Approximate values: calculated results with some random noise added.

The table lists the approximate HSE06 with spin–orbit coupling valence band offset (GaAs0.875Sb0.125 relative to AlAs0.875Sb0.125) for the interface of GaAs0.875Sb0.125 with AlAs0.875Sb0.125 on a (001) AlAs0.875Sb0.125 substrate as 0.40 eV.
For the AlN/GaN(0001) interface, the valence band offset (AlN relative to GaN) expected from approximate r²SCAN is -0.5 eV.
Our approximate r²SCAN estimate of the transition level ε(-/0) measured from the VBM for Ag on Cd's site next to As on Te's site in zinc-blende CdTe (F-43m) (remark: the host may rearrange around Ag_Cd–As_Te(0)) is 0.00 eV.
The approximate r²SCAN prediction for the three-dimensional diffusion barrier (upper limit) of Ru_i diffusion in zircon-type HfSiO4 (1+ charge state, unpaired electrons: 1) (remark: If the spin changes on the way, to 3 unpaired electrons, the barrier in r2SCAN could be as low as 1.05 eV; If the spin changes on the way, to 3 unpaired electrons, the barrier in HSE06 could be as low as 1.08 eV) is 4.2 eV.
[approximate PBE0] The transition level ε(0/2+) measured from the VBM for Si on Ge's site next to a vacancy of O in alpha-quartz GeO2 (P3121) (remark: Si_Ge–v_O(+2) may not be converged) is 3.21 eV.
For interfacial As-site Bi in the Al0.25Ga0.75As/GaAs(001) heterostructure (1.56×10¹⁴ per cm²), we find the approximate HSE ΔE_seg (GaAs bulk → interface) to be about -0.1 eV.
